Estimates for ideal, clean interfaces

[ML-estimated r²SCAN+rVV10] hexagonal Zr(0001) on a trigonal SrZn2P2(0001) substrate (remark: this method failed a lab check: work of separation): work of separation = 2.31 J/m²
[ML-estimated r²SCAN+rVV10] hexagonal Pt2B(0001) on a C49 HfGe2(010) substrate: work of separation = 3.66 J/m²